compound & symmetry & case & theory & result \\
\hline
Cu3NbSe2S2 & Cmm2 & (021) surface, from the bulk band edges & ML-HSE06 hybrid DFT & valence band maximum below the vacuum level 5.32 eV \\
Fe11 O16 & P$\bar{4}$m2 & - & ML-HSE06 hybrid DFT & estimated VBM–CBM gap 0.44 eV \\
K2AgGaSn4 & P21 & (10-1) surface & ML-r2SCAN+rVV10 & valence band maximum below the vacuum level 3.19 eV \\
YSc9Zr2 & P4/mmm & - & ML-r2SCAN meta-GGA & bare plasma frequency ω$_{pl}$ 2.08 eV \\